Estimated by a model fitted to DFT

Al on Si's site next to Se on C's site in 4H-SiC (P63mc) was studied in ML-estimated HSE (remark: shallow levels aren't counted), where its (+1/0) level relative to the valence band maximum equals 2.94 eV.

Within estimated HSE, a substitutional Y impurity at the Hf site next to an interstitial N atom in monoclinic hafnium(IV) oxide (remark: shallow levels aren't counted) is found to have a (+1/0) level relative to the valence band maximum of 2.21 eV.

Within ML-estimated HSE, a substitutional Be impurity at the W site next to a substitutional Sr impurity at the W site in 2H-tungsten(IV) sulfide (P6₃/mmc) (remark: shallow levels aren't counted) is found to have an acceptor ionization energy (0/-1) of 0.52 eV.

A substitutional In impurity at the Zr site next to a substitutional Sc impurity at the Zr site in monoclinic ordered Hf₀.₅Zr₀.₅O₂ (Pc) (an ordered alloy) was studied in surrogate HSE (remark: shallow levels aren't counted), where its (0/-2) level relative to the valence band maximum equals 1.18 eV.